Task: estimate the ML-r²SCAN+rVV10 result for a neutral S vacancy in Al8Po3S9 [P-1] (S-rich).
Answer: energy of formation 3.39 eV

Task: estimate the ML-r2SCAN result for a neutral O vacancy in ScBiO3 [Pnma] (O-rich).
Answer: energy of formation 4.54 eV

Task: estimate the ML-r2SCAN result for a neutral Os-site vacancy (V_Os) in Fe2OsAl2 [I4/mmm] (Os-rich limit).
Answer: energy of formation 1.55 eV

Q: What does ML-r²SCAN+rVV10 give for a neutral Al-site vacancy (V_Al) in cubic AlSb (Al-rich limit)?
A: The energy of formation is 3.15 eV.

Q: What does ML-r²SCAN+rVV10 give for a neutral Se-site vacancy (V_Se) in SrLa3SbSe4 [P2/m] (Se-rich limit)?
A: The energy of formation is 4.52 eV.

Task: estimate the ML-r2SCAN result for a neutral Ge-site vacancy (V_Ge) in Ho2Ge2O7 pyrogermanate (Ge-rich limit).
Answer: energy of formation 9.44 eV

Task: estimate the ML-r2SCAN result for a neutral Th-site vacancy (V_Th) in Th2Al2Hg [P4/mbm] (Th-rich limit).
Answer: energy of formation 2.76 eV

Task: estimate the ML-r2SCAN result for a neutral Co vacancy in Sc3Hf2Co2 [C2/m] (Co-rich).
Answer: energy of formation 1.21 eV

Task: estimate the ML-r²SCAN+rVV10 result for a neutral Ag-site vacancy (V_Ag) in Bi2AgTe [R-3m] (Ag-rich limit).
Answer: energy of formation 0.10 eV

Task: estimate the ML-HSE06 result for a neutral O vacancy in SrAg8Hg3O8 [P21] (O-rich).
Answer: energy of formation 1.21 eV

Q: What does ML-r2SCAN give for a neutral Mn-site vacancy (V_Mn) in MgMn3Ag4P2S [P4mm] (Mn-rich limit)?
A: The energy of formation is 1.00 eV.

Q: What does ML-r2SCAN give for a neutral Ca-site vacancy (V_Ca) in Ca3Sb4O12 [Im-3m] (Ca-rich limit)?
A: The energy of formation is 4.81 eV.

Q: What does ML-r²SCAN+U give for a neutral O-site vacancy (V_O) in TlFeO(CO3) [P2/c] (O-rich limit)?
A: The energy of formation is 3.15 eV.

Q: What does ML-r²SCAN+rVV10 give for a neutral As-site vacancy (V_As) in In4As3N [Pmm2] (As-rich limit)?
A: The energy of formation is 1.65 eV.

Q: What does ML-r2SCAN give for a neutral Ag-site vacancy (V_Ag) in AgAlS2 [Pna21] (Ag-rich limit)?
A: The energy of formation is 1.35 eV.

Task: estimate the ML-r²SCAN+rVV10 result for a neutral As vacancy in Mg4CsAs3 [R3m] (As-rich).
Answer: energy of formation 3.55 eV

Task: estimate the ML-r2SCAN result for a neutral Sb-site vacancy (V_Sb) in Nb4TaSb4 [I4/m] (Sb-rich limit).
Answer: energy of formation 3.17 eV

Q: What does ML-r²SCAN+rVV10 give for a neutral S-site vacancy (V_S) in Mn3C6N8S3 [P-6] (S-rich limit)?
A: The energy of formation is 1.11 eV.

Q: What does ML-r2SCAN give for a neutral Se-site vacancy (V_Se) in Ba4K2Se [I-42d] (Se-rich limit)?
A: The energy of formation is 4.46 eV.

Q: What does ML-r2SCAN give for a neutral C vacancy in UHfC2 [Pnma] (C-rich)?
A: The energy of formation is 1.81 eV.

Task: estimate the ML-HSE06 result for a neutral Te-site vacancy (V_Te) in AlTe [R3m] (Te-rich limit).
Answer: energy of formation 3.14 eV

Task: estimate the ML-r2SCAN result for a neutral Se-site vacancy (V_Se) in NaGaSe2 [I-42d] (Se-rich limit).
Answer: energy of formation 2.79 eV

Q: What does ML-r2SCAN give for a neutral Fr vacancy in Fr2Zr(PO4)2 [P-3m1] (Fr-rich)?
A: The energy of formation is 5.70 eV.

Task: estimate the ML-r2SCAN result for a neutral Ni-site vacancy (v_Ni) in LiNiVO4 [Imma] (Ni-rich limit).
Answer: energy of formation 4.65 eV

Q: What does ML-r2SCAN give for a neutral O-site vacancy (V_O) in Pb3O2(SeO3) [Cmc21] (O-rich limit)?
A: The energy of formation is 2.42 eV.

Task: estimate the ML-r²SCAN+U result for a neutral O-site vacancy (V_O) in Lu2FeBi3O12 [P-1] (O-rich limit).
Answer: energy of formation 0.99 eV

Task: estimate the ML-r2SCAN result for a neutral Pt vacancy in Pt2CrSi [Pmmm] (Pt-rich).
Answer: energy of formation 1.49 eV

Q: What does ML-r2SCAN give for a neutral Y-site vacancy (V_Y) in YTi2Sb2 [I4/mmm] (Y-rich limit)?
A: The energy of formation is 2.69 eV.

Task: estimate the ML-r2SCAN result for a neutral In-site vacancy (V_In) in Sr11In3Cu4 [Fm-3m] (In-rich limit).
Answer: energy of formation 1.56 eV

Task: estimate the ML-r2SCAN result for a neutral S-site vacancy (V_S) in CuSc2PS2 [R3m] (S-rich limit).
Answer: energy of formation 3.79 eV

Q: What does ML-r2SCAN give for a neutral vanadium-site vacancy (v_V) in NaUVO6 [P21/c] (V-rich limit)?
A: The energy of formation is 11.99 eV.

Task: estimate the ML-r2SCAN result for a neutral Pd-site vacancy (V_Pd) in Pd2Zn13 [P63/mmc] (Pd-rich limit).
Answer: energy of formation 1.72 eV